# Values estimated by a neural network for real and hypothetical materials (not calculations)

- In3BC3 (space group P63/mmc): ML-r2SCAN effective mass of holes 0.77 m_e
- tetragonal CuGaTe$_{2}$ (110) with a rhombohedral AlF$_{3}$ (10$\bar{1}$4) overlayer: ML-r2SCAN+rVV10 (remark: this method failed a lab check) work of separation 0.45 J/m²
- a-SiO$_{2}$/a-HfO$_{2}$ heterostructure with a ternary oxide interlayer of 75 cation% Sr and 25 cation% Gd: ML-r2SCAN (remark: a learned potential made the glass; this method failed a lab check; the HfO2 is largely crystalline) change in threshold voltage -1.007 V
- BaSiUO$_{6}$ (space group P312), Va$_{\mathrm{O}}$: ML-r2SCAN with HSE06 band edges (remark: further charges may be stable) donor level (+/0) above E$_{v}$ 3.17 eV
- cubic KHgF$_{3}$ (100) with a cubic BaF$_{2}$ (110) overlayer: ML-r2SCAN+rVV10 (remark: this method failed a lab check) work of separation 0.88 J/m²
- glassy Zn$_{51}$Al$_{36}$Ni$_{13}$: ML-r2SCAN (remark: a learned potential made the glass) ΔE$_{form}$ -0.12 eV atom⁻¹
- Fr4UMoSe4S2 (space group C2/m): ML-HSE06 estimated band-gap energy 1.61 eV
- Na$_{2}$Mo$_{2}$O$_{7}$ (disodium dimolybdate) (space group Pnma): ML-r2SCAN (remark: without LO-TO splitting) highest optical phonon frequency at Γ 990 cm⁻¹
- SrLa2MnO6 (space group P63/mmc): ML-r2SCAN+rVV10 shear modulus μ 59 GPa
- CuAu (101) coating on SiO$_{2}$ (0001) (quartz structure): ML-r2SCAN+rVV10 with HSE06 band edges n-type Schottky barrier height 2.75 eV
- Ni$_{4}$CdZn$_{3}$O$_{8}$ (space group R$\bar{3}$m): ML-r2SCAN, quasi-harmonic to first order r2SCAN-calculated average linear thermal expansivity at T = 300 K 11.2 ×10⁻⁶ K⁻¹
- Ag$_{3}$GaCd$_{2}$Al$_{2}$O$_{8}$ (space group Pmc2$_{1}$): ML-r2SCAN high-frequency dielectric constant ε$_{∞}$ (r2SCAN) 4.50